Surrogate-model predictions

Formula	Space group	Case	Method	Migration barrier [eV]
HfO2	P21/c	Al migration by the interstitial mechanism, monoclinic, charge -1	ML-HSE06	2.17
ZnSe	F-43m	Ga migration by the interstitial mechanism, zinc-blende, charge +1	estimated r2SCAN	0.97
WSe2	P63/mmc	P migration by the interstitial mechanism, bulk 2H, charge +3	ML-HSE06	1.4
zinc-blende ZnS	-	vacancy-assisted diffusion of substitutional nitrogen on sulfur sites, q=+1	ML-estimated HSE06	2.09
Ge	Fd-3m	Br migration by the interstitial mechanism, diamond-cubic, charge -1	ML-estimated r2SCAN	1.18
wurtzite BeO	-	interstitial gallium (Ga_i) diffusion, q=-1	surrogate r2SCAN	1.05
3C-SiC	-	interstitial nickel (Ni_i) diffusion, q=+2	ML-predicted r2SCAN	2.77
zinc-blende AlAs	-	vacancy-assisted diffusion of substitutional barium on aluminum sites, q=-4	ML-HSE06	2.44
Ga2O3	C2/m	P migration by the interstitial mechanism, β-phase, charge +1	ML-r2SCAN	0.81
bulk 2H-WS2	-	interstitial molybdenum (Mo_i) diffusion, q=+3	estimated r2SCAN	1.57
InGaAs2	P-4m2	Sn migration by the interstitial mechanism, ordered zinc-blende, charge 0	ML-estimated r2SCAN	0.6
rock-salt ZrN	-	vacancy-assisted diffusion of substitutional chromium on nitrogen sites	ML-estimated r2SCAN	3.82